Surrogate-model predictions

At the ML-r2SCAN+rVV10 level, rutile IrO$_2$(100) covered by tetragonal TiGa$_3$(112) shows a work of separation of 3.69 J/m².